Surrogate-model predictions

Fm3̄m Ir (110) on a Fm3̄m Na₂Se (110) substrate; ML-predicted r²SCAN+rVV10 (remark: this method failed a lab check: work of separation); work of interfacial separation 1.6 J/m^2
Pm3̄m VTc (100) on a Cmcm BaPd (010) substrate; ML-predicted r²SCAN+rVV10; work of interfacial separation 1.8 J/m^2
P-3m1 MgAl2C2(0001) on F-43m CdTe(111)B; ML-predicted r²SCAN+rVV10; work of interfacial separation 0.7 J/m^2
P63mc Ru7B3(10-10) on I4/m Nb5Te4(110); ML-predicted r²SCAN+rVV10; work of interfacial separation 2.4 J/m^2